Surrogate-model predictions

ML-r²SCAN+rVV10 predicts that tetragonal BiOF(001) covered by tetragonal Hf5Te4(100) (remark: this method failed a lab check: work of separation) has an interfacial work of separation of 0.7 J m-2.
ML-r²SCAN+rVV10 gives half-Heusler YPtSb(110) covered by hexagonal TaSi2(10-10) (remark: this method failed a lab check: work of separation) an interfacial work of separation of 2.8 J m-2.
ML-r²SCAN+rVV10 gives cubic LaPd3(100) covered by D022 NbGa3(001) an interfacial work of separation of 3.5 J m-2.
ML-r²SCAN+rVV10 gives wurtzite CuI(11-20) covered by cubic InP(110) an interfacial work of separation of 0.4 J m-2.
ML-r²SCAN+rVV10 predicts that cubic SrO(100) covered by rhombohedral GeTe(11-20) has an interfacial work of separation of 0.4 J m-2.
ML-r²SCAN+rVV10 gives monoclinic ZrSe3(001) covered by cubic TbHg(100) (remark: this method failed a lab check: work of separation) an interfacial work of separation of 2.6 J m-2.
ML-r²SCAN+rVV10 predicts that cubic YB12(110) covered by WC-type ZrTe(10-11) has an interfacial work of separation of 3.3 J m-2.
ML-r²SCAN+rVV10 predicts that tetragonal NbAs(001) covered by orthorhombic ScSi(001) has an interfacial work of separation of 3.2 J m-2.